# Properties predicted by machine learning for real and hypothetical materials (not first-principles results)

At the ML-HSE06 + spin-orbit coupling level, the Ge/In₀.₄₃₇₅Al₀.₂₅Ga₀.₃₁₂₅P heterojunction on GaAs(001) (remark: this method failed a lab check) shows an Ec(In₀.₄₃₇₅Al₀.₂₅Ga₀.₃₁₂₅P) - Ec(Ge) of 0.23 eV.